A fitted model's guesses.

Within an ML model of a dielectric-dependent hybrid with spin–orbit coupling, the interface of Pb0.5Ba0.5HfO3 with AgNb0.5Ta0.5O3 on a (001) PrScO3 substrate (remark: this method failed a lab check) is found to have a conduction band discontinuity ΔEc (positive if higher in AgTa0.5Nb0.5O3) of -1.33 eV.

Within an ML model of a dielectric-dependent hybrid with spin–orbit coupling, β-AlGaO3/β-Al0.5In0.25Ga1.25O3 on β-Al0.25In0.25Ga1.5O3(010) (remark: this method failed a lab check) is found to have a conduction band discontinuity ΔEc (positive if higher in β-Al0.5In0.25Ga1.25O3) of -0.81 eV.

Within an ML model of a dielectric-dependent hybrid with spin–orbit coupling, the interface of La0.5Y0.5Al0.25Sc0.75O3 with LaScO3 on a (001) LaInO3 substrate (remark: this method failed a lab check) is found to have a conduction band discontinuity ΔEc (positive if higher in LaScO3) of -0.05 eV.

Within an ML model of a dielectric-dependent hybrid with spin–orbit coupling, the interface of β-Al0.25In0.25Ga1.5O3 with β-In0.5Al1.5O3 on a (001) β-AlIn0.25Ga0.75O3 substrate (remark: this method failed a lab check) is found to have a conduction band discontinuity ΔEc (positive if higher in β-Al1.5In0.5O3) of 0.79 eV.

NaNb0.5Sb0.5O3/Sr0.5Ca0.5Hf0.25Sn0.75O3 on NdScO3(001) was studied in an ML model of a dielectric-dependent hybrid with spin–orbit coupling (remark: this method failed a lab check), where its conduction band discontinuity ΔEc (positive if higher in Sr0.5Ca0.5Hf0.25Sn0.75O3) equals 0.92 eV.

Within an ML model of a dielectric-dependent hybrid with spin–orbit coupling, the interface of β-AlGa0.75In0.25O3 with β-Ga2O3 on a (010) β-Ga2O3 substrate (remark: this method failed a lab check) is found to have a conduction band discontinuity ΔEc (positive if higher in β-Ga2O3) of -0.62 eV.

the interface of PbTiO3 with Ba0.5Pb0.5Zr0.75Ti0.25O3 on a (001) Sr0.5Pb0.5Hf0.25Ti0.75O3 substrate was studied in an ML model of a dielectric-dependent hybrid with spin–orbit coupling (remark: this method failed a lab check), where its conduction band discontinuity ΔEc (positive if higher in Ba0.5Pb0.5Zr0.75Ti0.25O3) equals 0.73 eV.

β-Al0.75Ga1.25O3/β-Al0.5In0.5GaO3 on β-In0.5Ga1.5O3(010) was studied in an ML model of a dielectric-dependent hybrid with spin–orbit coupling (remark: this method failed a lab check), where its conduction band discontinuity ΔEc (positive if higher in β-Al0.5In0.5GaO3) equals -0.65 eV.

Within an ML model of a dielectric-dependent hybrid with spin–orbit coupling, the interface of BaSnO3 with KTaO3 on a (001) KTaO3 substrate (remark: this method failed a lab check) is found to have a conduction band discontinuity ΔEc (positive if higher in KTaO3) of 0.38 eV.

the interface of Sr0.5Pb0.5Hf0.25Sn0.75O3 with Pb0.5Ca0.5SnO3 on a (001) KTaO3 substrate was studied in an ML model of a dielectric-dependent hybrid with spin–orbit coupling (remark: this method failed a lab check), where its conduction band discontinuity ΔEc (positive if higher in Ca0.5Pb0.5SnO3) equals -0.59 eV.

the interface of NaSbO3 with KTaO3 on a (001) AgNbO3 substrate was studied in an ML model of a dielectric-dependent hybrid with spin–orbit coupling (remark: this method failed a lab check), where its conduction band discontinuity ΔEc (positive if higher in KTaO3) equals 1.09 eV.

Within an ML model of a dielectric-dependent hybrid with spin–orbit coupling, the interface of YSc0.25Ga0.75O3 with LaGa0.25Al0.75O3 on a (001) YGa0.75Sc0.25O3 substrate (remark: this method failed a lab check) is found to have a conduction band discontinuity ΔEc (positive if higher in LaAl0.75Ga0.25O3) of -0.69 eV.